ML estimates.

crystal & symmetry & method & result \\
\hline
TaCo2Cu5Mo2 & P4/mmm & ML-r2SCAN, quasi-harmonic to first order & mean linear thermal expansion at 300 K by r2SCAN 10.4 10⁻⁶/K \\
NiPb2TeO6 & Fm-3m, #225 & ML-DFT-r2SCAN & mean linear thermal expansion at 300 K 12.8 ppm/K \\